Ga3Sn2Sb (Cmcm) was studied in ML-r²SCAN, where its stiffness coefficient c11 equals 89 GPa.

Within ML-r²SCAN, Nb2Ta5Ti (I4/mmm, No. 139) is found to have a stiffness coefficient c11 of 246 GPa.

Cr3Mn3AlB14 (R3m) was studied in ML-r²SCAN, where its stiffness coefficient c11 equals 574 GPa.

GaNiZr (P-62m, No. 189) was studied in ML-r²SCAN, where its stiffness coefficient c11 equals 265 GPa.

Within ML-r²SCAN, Y4TiNi2Se7 (R3m) is found to have a stiffness coefficient c11 of 127 GPa.

Within ML-r²SCAN, Ti2TaN2 (P-1) is found to have a stiffness coefficient c11 of 423 GPa.

CuLa (Pm-3m, No. 221) was studied in ML-r²SCAN, where its stiffness coefficient c11 equals 89 GPa.

Within ML-r²SCAN, CuY2Ge2 (C2/m, No. 12) is found to have a stiffness coefficient c11 of 168 GPa.

Sn3Ti4 (P6/mmm, No. 191) was studied in ML-r²SCAN, where its stiffness coefficient c11 equals 216 GPa.

Ga3Rh2FeGd2Hf (Amm2, No. 38) was studied in ML-r²SCAN, where its stiffness coefficient c11 equals 154 GPa.

Within ML-r²SCAN, Ba3P3N7 (P2/c, No. 13) is found to have a stiffness coefficient c11 of 178 GPa.

Al2Ru2YB (P4/mmm, No. 123) was studied in ML-r²SCAN, where its stiffness coefficient c11 equals 368 GPa.

NiTi3S6 (P1) was studied in ML-r²SCAN, where its stiffness coefficient c11 equals 140 GPa.

Within ML-r²SCAN, MnTi5Sb2 (I4/mcm, No. 140) is found to have a stiffness coefficient c11 of 212 GPa.

Within ML-r²SCAN, Sc6SiBi2Se3 (C2/m) is found to have a stiffness coefficient c11 of 137 GPa.

Within ML-r²SCAN, Cs4KBi4 (C2/m) is found to have a stiffness coefficient c11 of 20 GPa.

AlHfTi6 (Pm-3, No. 200) was studied in ML-r²SCAN, where its stiffness coefficient c11 equals 155 GPa.

La6Ir3Ge (P21/m) was studied in ML-r²SCAN, where its stiffness coefficient c11 equals 76 GPa.

Within ML-r²SCAN+rVV10, Bi2Sc2Ca2As (I4/mmm, No. 139) is found to have a stiffness coefficient c11 of 126 GPa.

Within ML-r²SCAN, PbTl4Y2Si3 (P-4m2, No. 115) is found to have a stiffness coefficient c11 of 78 GPa.

Within ML-r²SCAN, ScSmSe3 (P31c, No. 159) is found to have a stiffness coefficient c11 of 106 GPa.

Within ML-r²SCAN, Ga4IrCoY2 (Amm2, No. 38) is found to have a stiffness coefficient c11 of 144 GPa.

Within ML-r²SCAN, In6Mg2La (Imma, No. 74) is found to have a stiffness coefficient c11 of 72 GPa.

Within ML-r²SCAN, Ga6Au3Y2 (P-62m, No. 189) is found to have a stiffness coefficient c11 of 134 GPa.